{"compound": "NH4Cl", "space_group": "P4/nmm, #129", "method": "ML-r2SCAN+rVV10", "hole effective mass [m₀]": 2.89}
{"compound": "Li2Al15Ag3As10Se6S4", "space_group": "Cm, #8", "method": "ML-HSE06 with spin-orbit coupling where it matters, averaged at 300 K, over all directions", "average hole effective mass (HSE06) [m₀]": 0.91}
{"compound": "MgLaAgTe3", "space_group": "Pnma", "method": "ML-r2SCAN+rVV10", "hole effective mass [m₀]": 0.68}
{"compound": "As2Sn2Te2S3", "space_group": "P-3m1, #164", "method": "ML-r2SCAN+rVV10", "hole effective mass [m₀]": 0.241}
{"compound": "C16H20N2OZn", "space_group": "P-1, #2", "method": "ML-r2SCAN+rVV10", "hole effective mass [m₀]": 8.9}
{"compound": "C4H9N7", "space_group": "P2_1/m, #11", "method": "ML-r2SCAN+rVV10", "hole effective mass [m₀]": 7.1}
{"compound": "C12B13NO4", "space_group": "P-1, #2", "method": "ML-r2SCAN+rVV10", "hole effective mass [m₀]": 1.40}
{"compound": "Er2MgS4", "space_group": "Fd-3m, #227", "method": "ML-r2SCAN+rVV10", "hole effective mass [m₀]": 1.10}